* calcium indate (CaIn2O4) (P21/m): ML-DFT-r2SCAN estimated VBM–CBM gap 2.8 eV
* Au3 Cd2 In1 (P2/c): ML-DFT-r2SCAN estimated VBM–CBM gap 0.0 eV
* As3 Sc1 Se6 (R-3m): ML-r2SCAN+rVV10 estimated VBM–CBM gap 0.8 eV
* Al2 N4 Si1 Sr1 (R3m): ML-DFT-r2SCAN estimated VBM–CBM gap 2.2 eV
* Lu2 Se4 Sr1 (Pnma): ML-DFT-r2SCAN estimated VBM–CBM gap 1.8 eV
* Ge16Bi3Sb8Te21 (P42/mmc): ML-DFT-r2SCAN estimated VBM–CBM gap 0.0 eV
* Ba1 Cu2 La1 Ni1 (Cmcm): ML-DFT-r2SCAN estimated VBM–CBM gap 0.0 eV
* Ca3 F7 Pt4 (C2/m): ML-DFT-r2SCAN estimated VBM–CBM gap 0.0 eV
* Co1 Rh1 Si2 Sr1 (I-4m2): ML-DFT-r2SCAN estimated VBM–CBM gap 0.0 eV
* Ni4 Sc12 Ta2 Ti3 W5 (Pmmm): ML-DFT-r2SCAN estimated VBM–CBM gap 0.0 eV
* Ac1 Cs1 Mo2 O6 (C2/c): ML-DFT-r2SCAN estimated VBM–CBM gap 0.4 eV
* Fe7 Ga2 Ir3 Mn1 V6 (R-3m): ML-DFT-r2SCAN estimated VBM–CBM gap 0.0 eV